Surrogate-model predictions

* Nb5Se4(100) (I4/m)/NbAu2(10-11) (P6/mmm): ML-r²SCAN+rVV10 ideal work of separation (W_sep) 1.44 J/m^2
* Lu(10-10) (P6_3/mmc)/CaAg(001) (Cmcm): ML-r²SCAN+rVV10 ideal work of separation (W_sep) 1.83 J/m^2
* R-3m BaGeF6(11-20) on Cmcm BaZnOS(110): ML-r²SCAN+rVV10 ideal work of separation (W_sep) 0.42 J/m^2
* MgS(100) (Fm-3m)/Sr3As4(110) (Fdd2): ML-r²SCAN+rVV10 ideal work of separation (W_sep) 0.43 J/m^2
* Cd(0001)/ZrO2-ended BaZrO3(001) interface: ML-r²SCAN+rVV10 (remark: this method failed a lab check: a work of adhesion's change between two substrates) separation work 0.66 J/m^2
* LiGa(110) (Fd-3m)/Nb3Te4(10-10) (P6_3/m): ML-r²SCAN+rVV10 ideal work of separation (W_sep) 1.15 J/m^2
* WP2(010) (Cmc2_1)/Nb4O5(100) (P4_2/nmc): ML-r²SCAN+rVV10 ideal work of separation (W_sep) 3.51 J/m^2
* Th3N4(0001) (R-3m)/GeSb2Te4(0001) (R-3m): ML-r²SCAN+rVV10 ideal work of separation (W_sep) 0.34 J/m^2
* Co2Al9(001) (P2_1/c)/NbC(100) (Fm-3m): ML-r²SCAN+rVV10 ideal work of separation (W_sep) 2.37 J/m^2
* MoC(10-10) (P-6m2)/Cr5B3(101) (I4/mcm): ML-r²SCAN+rVV10 ideal work of separation (W_sep) 6.34 J/m^2
* CrO2(100) (P4_2/mnm)/CuAu3(100) (Pm-3m): ML-r²SCAN+rVV10 ideal work of separation (W_sep) 1.62 J/m^2
* TaO2(100) (P4_2/mnm)/BeSe(110) (F-43m): ML-r²SCAN+rVV10 (remark: this method failed a lab check: work of separation) ideal work of separation (W_sep) 1.47 J/m^2
* Cu(111) on SiO2(001) (α-cristobalite structure): ML-r²SCAN+rVV10 (remark: this method failed a lab check: a work of adhesion's change between two substrates) separation work 1.51 J/m^2
* Co2MnSi(110) (Fm-3m)/NaI(110) (Fm-3m): ML-r²SCAN+rVV10 (remark: this method failed a lab check: work of separation) ideal work of separation (W_sep) 0.57 J/m^2
* P6/mmm TaB2(10-12) on P42/mnm GeO2(100): ML-r²SCAN+rVV10 (remark: this method failed a lab check: work of separation) ideal work of separation (W_sep) 2.08 J/m^2
* TmAu(110) (Pm-3m)/BaSnO3(100) (Pm-3m): ML-r²SCAN+rVV10 (remark: this method failed a lab check: work of separation) ideal work of separation (W_sep) 2.92 J/m^2